compound & space group & case & method & remark & ΔH$_f$ (E$_F$ = E$_{VBM}$ + E$_g$/2) [eV] \\
\hline
Ag2Al2SeS3 & C2 & Mg on Al's site, in the growth that favours it most & ML-r²SCAN with HSE06 band edges & further charges may be stable & 0.40 \\
Si$_4$B$_2$P$_2$I$_2$O$_{15}$ & Cm, no. 8 & As$_{Si}$, in the growth environment that most promotes this defect & ML-r²SCAN+rVV10 with HSE06 band edges & further charges may be stable & 1.85 \\